Task: estimate the ML-r2SCAN+D4 result for ZrSiTe<sub>4</sub>(010) (space group Cmc2<sub>1</sub>, no. 36).
Answer: ionization potential (IP) 4.79 eV